A dilute Ru impurity in hexagonal C (space group P6₃/mmc, #194) was studied in ML-r²SCAN+rVV10, where its solution energy relative to the elemental solute equals 5.32 eV. rhombohedral O₁₂Pr₆Te (space group R-3, #148) (at 300 K) was studied in ML-r2SCAN, where its kL (no isotope scattering) equals 5.2 W/m-K. CeB14Pd6 (space group P4/mbm) was studied in ML-r2SCAN, where its estimated energy gap equals 0.00 eV. The (100) surface plane of cubic CrNi₃ (space group Pm-3n, #223) was studied in ML-RPBE, where its adsorption energy of atomic carbon at the GGA-RPBE level equals 1.61 eV. Within ML-r²SCAN+rVV10 with HSE06 band edges, monolayer MoSSe (S side down) on VTe2 (remark: this method failed a lab check) is found to have an n-type Schottky barrier height of 0.53 eV. Within ML-r²SCAN+rVV10, Si₀.₅₂Na₀.₂₇Al₀.₂₁O₁.₄₉ glass (remark: a learned potential made the glass) is found to have a formation energy per atom of -2.92 eV atom⁻¹. Within ML-r2SCAN, a Va(V)× center in cubic IrV (space group Pm-3m, #221) (V-rich) is found to have a formation enthalpy of 1.68 eV. Within ML-r2SCAN, cubic O₈Pt₃Sn (space group P-43m, #215) is found to have a compression modulus of 123 GPa. Within ML-r²SCAN+rVV10 with HSE06 band edges, monolayer GeS on Cr(100) (remark: this method failed a lab check) is found to have an n-type Schottky barrier height of 1.08 eV. Within ML-r2SCAN, the (411) surface plane of tetragonal AuCu₂Pd₅ (space group I4/mmm, #139) is found to have a surface energy per unit area of 1.59 J/m2. Within ML-r²SCAN+rVV10 with HSE06 band edges, fluorite-type PtIn₂ (110) on c-BN (110) (remark: this method failed a lab check) is found to have an n-type Schottky barrier height of 2.56 eV. Within ML-r2SCAN, Ca3Al3P (space group P21/m) is found to have an elastic shear modulus of 28.4 GPa. Within ML-HSE06, Y2(TeO4)3 (space group P2/c) is found to have an estimated energy gap of 3.79 eV. rhombohedral CuRhO₂ (10-14) deposited on cubic Mo₃Ge (100) was studied in ML-r²SCAN+rVV10 (remark: this method failed a lab check), where its interface separation energy equals 3.70 J/m2. Within ML-r2SCAN, monoclinic GaGe₂Mg₃Pd₃Rh₃ (space group P2₁/m, #11) is found to have an unscreened plasma frequency of 4.41 eV. Within ML-HSE06 on a learned potential's paths, La migration by the vacancy mechanism in La3GaO6 (space group Cmc21) (charge: 3, path: the easiest) is found to have a diffusion energy barrier of 1.70 eV. Within ML-r²SCAN with HSE06 band edges, a Pᵢ center in orthorhombic LaP₃Zn₃ (space group Pnma, #62) (remark: further charges may be stable) is found to have a trap level Et − Ev (+1/0) of 0.49 eV. Within ML-r²SCAN+rVV10, tetragonal CoNZn₄Zr (space group P4₂/mnm, #136) is found to have an elastic shear modulus of 68 GPa. Within ML-HSE06+D3, ThSn2Se4 (space group P2/c) is found to have a heat of formation of -1.05 eV atom⁻¹. Va(W) migration in cubic TiW₃ (space group Fm-3m, #225) (path: the easiest) was studied in ML-r²SCAN on a learned potential's paths, where its diffusion energy barrier equals 2.51 eV. Within ML-r2SCAN, orthorhombic CaClO₂Sb (space group Cmcm, #63) is found to have a hole mass of 2.14 m_0. Within ML-r2SCAN, monoclinic Mo₂Ru₃V₄ (space group Pm, #6) is found to have a compression modulus of 261 GPa. Within ML-r²SCAN with HSE06 band edges, a Ni(Sc) center in cubic O₇Sc₂Si₂ (space group Fd-3m, #227) (remark: further charges may be stable) is found to have a trap level Et − Ev (+1/0) of 0.67 eV. Within ML-r²SCAN with HSE06 band edges, a Cr(Cu) center in kesterite Cu₂MgSe₄Sn (in the growth that favours it most) (remark: further charges may be stable) is found to have a formation energy with the Fermi level at midgap of 1.31 eV. amorphous C46Ta15H39 at 2.004 g/cm³ was studied in ML-r²SCAN+rVV10 (remark: a learned potential made the glass), where its formation energy per atom equals 0.01 eV atom⁻¹. cubic AsCaLi (space group F-43m, #216) was studied in ML-r²SCAN0, where its ε_inf equals 6.01. The (001) surface plane of monoclinic HfLi₂MgN₄Zr (space group P2/c, #13) was studied in ML-r2SCAN, where its surface energy per unit area equals 0.99 J/m2. Within ML-r2SCAN, rhombohedral BiCTi₂ (space group R-3m, #166) is found to have a heat of formation of -0.61 eV atom⁻¹. Ag2PtO3 (space group Cmc21) was studied in ML-HSE06+D3, where its estimated energy gap equals 1.64 eV. A Si(P) center in monoclinic AlGePSr₂ (space group P2₁/m, #11) (in the growth that favours it most) was studied in ML-r²SCAN+rVV10 with HSE06 band edges (remark: further charges may be stable), where its formation energy with the Fermi level at midgap equals 1.16 eV. tetragonal Ga₄Mn₂Tb (space group I4/mmm, #139) was studied in ML-PBEsol, where its heat of formation equals -0.32 eV atom⁻¹. Within ML-r²SCAN+rVV10, Ta₀.₅₂B₀.₄₈O₂.₀₂ glass (remark: a learned potential made the glass) is found to have an elastic modulus (E) of 69 GPa.